Estimates for ideal, clean interfaces

Compound & Functional & Work of separation [J/m²] \\
\hline
Fm-3m DyH2(110) on Pnma PdSi(111) & estimated r2SCAN+rVV10 & 2.1 \\
calcium titanate (010) [Pnma] on top of barium iodide (100) [Pnma] & estimated r2SCAN+rVV10 & 0.3 \\